CaLaMgGe$_{3}$ (P2/m)
functional: ML-r²SCAN
ω$_{p}$,min: 1.74 eV

U$_{3}$Ti$_{2}$NiIr$_{4}$Pt$_{8}$ (P1)
functional: ML-r²SCAN
ω$_{p}$,min: 1.72 eV

Ti6Co2Ir (Immm)
functional: ML-r²SCAN
ω$_{p}$,min: 1.56 eV

Sr$_{4}$In$_{2}$Bi$_{5}$ (P2/m)
functional: ML-r2SCAN+rVV10
ω$_{p}$,min: 2.94 eV

Mg$_{2}$Mn$_{16}$Ga$_{3}$Mo$_{6}$Ru$_{3}$ (P3m1)
functional: ML-r²SCAN
ω$_{p}$,min: 0.82 eV

Al$_{32}$Co$_{3}$Ni$_{21}$ (R$\bar{3}$)
functional: ML-r²SCAN
ω$_{p}$,min: 2.82 eV

Pd$_{6}$ZrAl$_{5}$ (Immm)
functional: ML-r²SCAN
ω$_{p}$,min: 3.72 eV

Hf$_{2}$Se$_{3}$ (P2$_{1}$/m)
functional: ML-r²SCAN
ω$_{p}$,min: 0.62 eV

Hf$_{5}$Al$_{6}$Cu$_{6}$AsRh$_{5}$ (P$\bar{3}$m1)
functional: ML-r²SCAN
ω$_{p}$,min: 2.46 eV

SrIn$_{2}$As (Amm2)
functional: ML-r2SCAN+rVV10
ω$_{p}$,min: 3.37 eV

Sr$_{8}$In$_{2}$As (R3)
functional: ML-r²SCAN
ω$_{p}$,min: 1.08 eV

CaSbIn4 (P6/mmm)
functional: ML-r²SCAN
ω$_{p}$,min: 5.29 eV